Estimated by a model fitted to DFT

According to ML-r²SCAN+rVV10, a Nb3Ge (100)/B (01-12) stack (remark: this method failed a lab check: work of separation) has a work of separation per unit area of 5.37 J/m^2.
At the ML-r²SCAN+rVV10 level, V(110) on IrO2(110) (rutile structure) (remark: this method has passed no lab check, and failed one on pairs that react) shows an interface separation energy of 5.59 J/m^2.
According to ML-r²SCAN+rVV10, I4/mcm Mo2B(211) on Fm-3m CaSe(100) (remark: this method failed a lab check: work of separation) has a work of separation per unit area of 1.43 J/m^2.
At the ML-r²SCAN+rVV10 level, a LaPb3 (100)/LaNi2 (110) stack shows a work of separation per unit area of 1.95 J/m^2.